Estimates for ideal, clean interfaces

- tetragonal TaO2(100)/cubic Rb2O(100) interface: estimated r2SCAN+rVV10 (remark: this method failed a lab check: work of separation) work of separation per unit area 0.55 J m-2
- orthorhombic TaB(111)/tetragonal CoGa3(100) interface: estimated r2SCAN+rVV10 work of separation per unit area 3.32 J m-2